ML-r2SCAN+rVV10 gives VLi4Na2SbS8 in P-42m, No. 111 a distance to the next conduction band of 0.05 eV. ML-r²SCAN predicts that Sn2Rh5ZnGa2 in P4/mbm has a lowest plasma frequency of 2.44 eV. ML-r²SCAN predicts that SrLa3In2 in Pmc21 has a density of 5.97 g/cm³. ML-r2SCAN, of the electrons alone, at long wavelengths gives Ba3Y3Hf14Zr5Sc3O50 in C2/c a birefringence of 0.072.